Surrogate-model predictions

ML-r2SCAN+rVV10 run on fcc Rh(100)/hexagonal ZrNi3(10-10) stack finished: work of separation (WoS) = 5.3 J m⁻²
ML-r2SCAN+rVV10 run on P63/mmc Cd(0001) on Fm-3m BaF2(111) (remark: this method failed a lab check: work of separation) finished: work of separation (WoS) = 0.4 J m⁻²
ML-r2SCAN+rVV10 run on rhombohedral GaF3(10-14)/hexagonal BaAgSb(10-10) stack finished: work of separation (WoS) = 0.9 J m⁻²
ML-r2SCAN+rVV10 run on MoSi-terminated Mo3Si(001) with a Rh(111) overlayer (remark: this method has passed no lab check, and failed one on pairs that react) finished: interfacial cleavage energy = 4.9 J m⁻²
ML-r2SCAN+rVV10 run on P42/mnm RuO2(100) on R-3m LiCoO2(0001) (remark: this method failed a lab check: work of separation) finished: work of separation (WoS) = 1.1 J m⁻²
ML-r2SCAN+rVV10 run on rhombohedral PdCoO2(01-12)/antiperovskite Ti3InN(100) stack finished: work of separation (WoS) = 3.6 J m⁻²
ML-r2SCAN+rVV10 run on hcp Os(10-11)/cubic ThN(110) stack finished: work of separation (WoS) = 3.3 J m⁻²
ML-r2SCAN+rVV10 run on α-Li3N(11-20)/rhombohedral YOF(0001) stack finished: work of separation (WoS) = 1.4 J m⁻²
ML-r2SCAN+rVV10 run on tetragonal ZrAl3(001)/tetragonal ThOSe(001) stack (remark: this method failed a lab check: work of separation) finished: work of separation (WoS) = 1 J m⁻²
ML-r2SCAN+rVV10 run on hexagonal Ni3N(0001)/MAX-phase Ti2GaN(0001) stack finished: work of separation (WoS) = 6 J m⁻²
ML-r2SCAN+rVV10 run on bcc Mo(111)/rhombohedral BaTiO3(11-20) stack (remark: this method failed a lab check: work of separation) finished: work of separation (WoS) = 1.9 J m⁻²
ML-r2SCAN+rVV10 run on B2 VTc(110)/orthorhombic Fe3Al2Si4(010) stack finished: work of separation (WoS) = 3.8 J m⁻²
ML-r2SCAN+rVV10 run on fcc Ag(111)/cubic Li3Sb(100) stack (remark: this method failed a lab check: work of separation) finished: work of separation (WoS) = 1.1 J m⁻²
ML-r2SCAN+rVV10 run on fcc Al(110)/B2 TiTc(111) stack finished: work of separation (WoS) = 5.5 J m⁻²
ML-r2SCAN+rVV10 run on Sr2TiO4(001) with a Be(0001) overlayer (remark: this method failed a lab check: a work of adhesion's change between two substrates) finished: interfacial cleavage energy = 1.1 J m⁻²
ML-r2SCAN+rVV10 run on I-4 Ni3P(110) on Fm-3m SrCl2(110) (remark: this method failed a lab check: work of separation) finished: work of separation (WoS) = 0.6 J m⁻²
ML-r2SCAN+rVV10 run on orthorhombic Cs2P3(001)/rhombohedral KHoS2(0001) stack finished: work of separation (WoS) = 0.6 J m⁻²
ML-r2SCAN+rVV10 run on hexagonal Pt2Ge(11-21)/tetragonal NbP(101) stack finished: work of separation (WoS) = 3.2 J m⁻²
ML-r2SCAN+rVV10 run on NbSi2(11−21) with a TiAl(101) overlayer (remark: this method has passed no lab check, and failed one on pairs that react) finished: interfacial cleavage energy = 3.6 J m⁻²
ML-r2SCAN+rVV10 run on 1T-PdTe2(0001)/β-NaN3(01-12) stack (remark: this method failed a lab check: work of separation) finished: work of separation (WoS) = 0.3 J m⁻²
ML-r2SCAN+rVV10 run on rock-salt InTe(110)/tetragonal TiGa3(001) stack finished: work of separation (WoS) = 1.5 J m⁻²
ML-r2SCAN+rVV10 run on cubic LaPd3(111)/hexagonal Al5C3N(0001) stack (remark: this method failed a lab check: work of separation) finished: work of separation (WoS) = 1.5 J m⁻²
ML-r2SCAN+rVV10 run on hexagonal Nb5N6(10-10)/cubic TmAu(100) stack finished: work of separation (WoS) = 4.1 J m⁻²
ML-r2SCAN+rVV10 run on cubic Rb2PbCl6(110)/post-perovskite CaPtO3(110) stack finished: work of separation (WoS) = 1.1 J m⁻²